(101) Na$_{3}$Se$_{4}$Ta surface in P-42$_{1}$c
functional: ML-RPBE
RPBE ΔE$_{ads}$(*C): 4.69 eV

tetragonal Sn2Cu2Ce (1 0 3) surface in I4/mmm
functional: ML-r²SCAN
H adsorption energy (r2SCAN): -0.01 eV

(311) Fr$_{2}$S$_{6}$U$_{3}$ surface in C2/m
functional: ML-RPBE
RPBE ΔE$_{ads}$(*H): 0.18 eV

Ti3Cr4CdN7 in I-4, (120) surface
functional: an ML model of the study of adsorption in HSE06 (starting from r2SCAN's structures)
E$_{ad}$ of H using HSE06: -0.67 eV

(110) AcAlPt surface in P2$_{1}$3
functional: ML-r²SCAN
F adsorption energy (r2SCAN): -2.90 eV

Li3LuCl6 in C2, (001) surface
functional: ML-r²SCAN
H adsorption energy (r2SCAN): 1.96 eV

VSe2 in P63/mmc, (10-11) surface
functional: an ML model of the study of adsorption in HSE06+D4 (starting from r2SCAN's structures)
adsorption energy E$_{ads}$ of COOH calculated using HSE06 with the D4 dispersion correction: -0.97 eV

(11-20) La$_{5}$Ru$_{19}$Sb$_{12}$ surface in P-62m
functional: ML-RPBE
RPBE-calculated adsorption energy E$_{ads}$ for CH$_{3}$: 0.40 eV

ZrPd7Sb2 in I4/mmm, (114) surface
functional: ML-RPBE
RPBE-calculated adsorption energy E$_{ads}$ for OH: -0.54 eV

(011) C$_{3}$Pd$_{4}$Sr$_{13}$Ti surface in P2$_{1}$/c
functional: an ML model of the study of adsorption in HSE06+D4 (starting from r2SCAN's structures)
adsorption energy E$_{ads}$ of CO calculated using HSE06 with the D4 dispersion correction: -1.64 eV

(010) SSeTi surface in Imma
functional: an ML model of the study of adsorption in HSE06+D4 (starting from r2SCAN's structures)
adsorption energy E$_{ads}$ of CO calculated using HSE06 with the D4 dispersion correction: -0.72 eV

(121) Hf$_{4}$Mn surface in I4/m
functional: an ML model of the study of adsorption in HSE06 (starting from r2SCAN+rVV10's structures)
E$_{ad}$ of O using HSE06: -3.28 eV

(10-11) Ti$_{2}$W surface in P6/mmm
functional: ML-RPBE
RPBE ΔE$_{ads}$(*O): -2.70 eV

MgBe2AlP3 in P63mc, (11-22) surface
functional: ML-RPBE
RPBE ΔE$_{ads}$(*N): 0.46 eV

(131) Ca$_{2}$K$_{3}$O$_{6}$Ru surface in C2/m
functional: ML-RPBE
RPBE ΔE$_{ads}$(*Cl): -0.82 eV

Bi3O4 in Fm-3m, (111) surface
functional: ML-RPBE
RPBE ΔE$_{ads}$(*S): -0.33 eV

(010) CaIrO$_{4}$ surface in Pbcn
functional: an ML model of the study of adsorption in HSE06+D4 (starting from r2SCAN+rVV10's structures)
S adsorption energy (HSE06+D4): 0.37 eV

(110) CHf$_{12}$NZr$_{6}$ surface in Cmc2$_{1}$
functional: an ML model of the study of adsorption in HSE06 (starting from r2SCAN+rVV10's structures)
adsorption energy E$_{ads}$ of CO calculated with the HSE06 hybrid functional: -3.52 eV

SiMoFe in P4/nmm, (001) surface
functional: ML-r²SCAN
O adsorption energy (r2SCAN): -0.76 eV

(001) BeHfTe surface in Cmcm
functional: ML-RPBE
RPBE ΔE$_{ads}$(*S): -0.30 eV

CeCuB9 in Cm, (010) surface
functional: an ML model of the study of adsorption in HSE06+D4 (starting from r2SCAN's structures)
H adsorption energy (HSE06+D4): -1.30 eV

(0001) FeN$_{2}$Ti surface in R-3m
functional: an ML model of the study of adsorption in HSE06+D4 (starting from r2SCAN's structures)
S adsorption energy (HSE06+D4): -1.36 eV

(10-2) Bi$_{2}$Mn$_{2}$Pd surface in P2/m
functional: ML-RPBE
RPBE ΔE$_{ads}$(*N): 0.66 eV

(010) O$_{5}$SeW surface in Cc
functional: an ML model of the study of adsorption in HSE06 (starting from r2SCAN's structures)
E$_{ad}$ of F using HSE06: 1.44 eV